Properties predicted by machine learning (not calculations):

crystal; theory; remark; unrelaxed work of separation [J/m²]
NbTl on amorphous Al2O3; ML-r2SCAN; a learned potential made the glass; 0.43
largely disordered La3Pt on top of a-HfO2; ML-r2SCAN; a learned potential made the glass; 3.60
crystalline PdW on top of a-HfO2, interfacial oxygen 4.5 nm⁻²; ML-r2SCAN; a learned potential made the glass; 2.69
Be3Lu on top of a-Al2O3; ML-r2SCAN; a learned potential made the glass; 3.19